Properties predicted by machine learning (not first-principles results):

amorphous SiZrO4 deposited on 4H-SiC | ML-r²SCAN with hybrid band edges (remark: a learned potential made the glass; this method failed a lab check) | electron tunneling barrier 1.40 eV
amorphous Sn0.8Mg0.2O1.8 deposited on 4H-SiC | ML-r²SCAN with hybrid band edges (remark: a learned potential made the glass; this method failed a lab check) | electron tunneling barrier -1.82 eV
amorphous PTaO5 on GaN | ML-r²SCAN with hybrid band edges (remark: a learned potential made the glass; this method failed a lab check) | electron tunneling barrier 2.06 eV
amorphous Be0.8Al0.2O1.1 deposited on GaN | ML-r²SCAN with hybrid band edges (remark: a learned potential made the glass; this method failed a lab check) | electron tunneling barrier 2.99 eV
amorphous SiO1.71N0.19 deposited on 4H-SiC | ML-r²SCAN with hybrid band edges (remark: a learned potential made the glass; this method failed a lab check) | electron tunneling barrier 2.93 eV
amorphous Lu0.5P0.5O1.22N0.52 on GaN | ML-r²SCAN with hybrid band edges (remark: a learned potential made the glass; this method failed a lab check) | electron tunneling barrier 2.88 eV
amorphous ZrMgO3 deposited on InAlAs2 | ML-r²SCAN with hybrid band edges (remark: a learned potential made the glass; this method failed a lab check) | electron tunneling barrier 1.69 eV
amorphous Sn2Ta2O7 on 4H-SiC | ML-r²SCAN with hybrid band edges (remark: a learned potential made the glass; this method failed a lab check) | electron tunneling barrier -0.30 eV